{"formula": "Na2AgP", "sg": "Cmcm", "xc": "ML-r²SCAN+rVV10", "remark": "without LO-TO splitting", "highest optical phonon frequency at Γ [1/cm]": 317}
{"formula": "YMn2ScO6", "sg": "P31m", "xc": "ML-DFT (r2SCAN)", "remark": "without LO-TO splitting", "highest optical phonon frequency at Γ [1/cm]": 646}
{"formula": "Ca9Mn7V3Si7O36", "sg": "Pnma", "xc": "ML-r²SCAN+U", "remark": "without LO-TO splitting", "highest optical phonon frequency at Γ [1/cm]": 1013}
{"formula": "HgBe2P3H3Te", "sg": "Cmc2_1", "xc": "ML-HSEsol", "remark": "without LO-TO splitting", "highest optical phonon frequency at Γ [1/cm]": 2547}
{"formula": "ErClO5", "sg": "C2221", "xc": "ML-PBE0", "remark": "without LO-TO splitting", "highest optical phonon frequency at Γ [1/cm]": 1182}
{"formula": "SrNiF4", "sg": "Cmc21", "xc": "ML-r²SCAN+U", "remark": "without LO-TO splitting", "highest optical phonon frequency at Γ [1/cm]": 513}
{"formula": "Na3BP2", "sg": "P2_1/c", "xc": "ML-r²SCAN+rVV10", "remark": "without LO-TO splitting", "highest optical phonon frequency at Γ [1/cm]": 1082}
{"formula": "Nb2InFe7Bi8Rh9", "sg": "P-1", "xc": "ML-DFT (r2SCAN)", "remark": "without LO-TO splitting", "highest optical phonon frequency at Γ [1/cm]": 253}
{"formula": "Zr2MnHg2SO7", "sg": "P-1", "xc": "ML-DFT (r2SCAN)", "remark": "without LO-TO splitting", "highest optical phonon frequency at Γ [1/cm]": 887}
{"formula": "LiNiPO4 (lithium nickel phosphate)", "sg": "Imma", "xc": "ML-DFT (r2SCAN)", "remark": "without LO-TO splitting", "highest optical phonon frequency at Γ [1/cm]": 1052}
{"formula": "Ag2AsAlSe4", "sg": "P1", "xc": "ML-r²SCAN+rVV10", "remark": "without LO-TO splitting", "highest optical phonon frequency at Γ [1/cm]": 362}
{"formula": "SrB2C2", "sg": "I4/mcm", "xc": "ML-DFT (r2SCAN)", "remark": "without LO-TO splitting", "highest optical phonon frequency at Γ [1/cm]": 1237}
{"formula": "Lu2NiO4", "sg": "Cccm", "xc": "ML-r²SCAN+U", "remark": "without LO-TO splitting", "highest optical phonon frequency at Γ [1/cm]": 663}
{"formula": "Y2PdGa", "sg": "Imma", "xc": "ML-DFT (r2SCAN)", "remark": "without LO-TO splitting", "highest optical phonon frequency at Γ [1/cm]": 184}
{"formula": "Ba3Te2S", "sg": "C2/c", "xc": "ML-r²SCAN+rVV10", "remark": "without LO-TO splitting", "highest optical phonon frequency at Γ [1/cm]": 183}
{"formula": "Ca2Al2CdIn14P18", "sg": "P4mm", "xc": "ML-r²SCAN+rVV10", "remark": "without LO-TO splitting", "highest optical phonon frequency at Γ [1/cm]": 417}
{"formula": "TaCu2Bi3F24", "sg": "P2", "xc": "ML-PBEsol+U", "remark": "without LO-TO splitting", "highest optical phonon frequency at Γ [1/cm]": 670}
{"formula": "Be7V7Co4Si2", "sg": "I4/m", "xc": "ML-DFT (r2SCAN)", "remark": "without LO-TO splitting", "highest optical phonon frequency at Γ [1/cm]": 633}
{"formula": "Li3Ca4Mg2U3Cu6O18", "sg": "Cmcm", "xc": "ML-r²SCAN+U", "remark": "without LO-TO splitting", "highest optical phonon frequency at Γ [1/cm]": 757}
{"formula": "Sr2YInS5", "sg": "P-1", "xc": "ML-r²SCAN+rVV10", "remark": "without LO-TO splitting", "highest optical phonon frequency at Γ [1/cm]": 358}
{"formula": "SrZn2TiNbN5", "sg": "Cc", "xc": "ML-hybrid DFT (HSE06)", "remark": "without LO-TO splitting", "highest optical phonon frequency at Γ [1/cm]": 882}
{"formula": "Zr2GeO6", "sg": "Pbcn", "xc": "ML-DFT (r2SCAN)", "remark": "without LO-TO splitting", "highest optical phonon frequency at Γ [1/cm]": 803}
{"formula": "SmAgUO5", "sg": "P2_12_12_1", "xc": "ML-DFT (r2SCAN)", "remark": "without LO-TO splitting", "highest optical phonon frequency at Γ [1/cm]": 748}
{"formula": "Li3PdSc3O8", "sg": "R-3m", "xc": "ML-DFT (r2SCAN)", "remark": "without LO-TO splitting", "highest optical phonon frequency at Γ [1/cm]": 623}